Estimated by a model fitted to DFT

{"compound": "monoclinic ZrO2", "space_group": "P21/c", "system": "C on O's site next to Sb on Zr's site", "method": "ML-predicted hybrid DFT (HSE06)", "complex binding energy for Fermi energy at mid-gap (positive if bound) [eV]": 0.72}
{"compound": "ferroelectric orthorhombic HfO₂", "system": "complex of an interstitial Co atom and Nb at the Hf position (Coᵢ–Nb_Hf)", "method": "ML-hybrid DFT (HSE06)", "complex binding energy for Nb_Hf′′′ + Coᵢ′ ⇌ (Nb_Hf–Coᵢ)′′′′ (positive if bound) [eV]": 0.81}